Neural-network predictions for known or invented materials (not first-principles results)

Within ML-r2SCAN+rVV10, Cr<sub>3</sub>Tc<sub>2</sub>C<sub>4</sub>(0001) surface (space group R3m) is found to have a work function φ of 4.51 eV.
Ti<sub>2</sub>CuP<sub>3</sub>(101) surface (space group P-4m2) was studied in ML-GGA-PBEsol, where its work function φ equals 4.85 eV.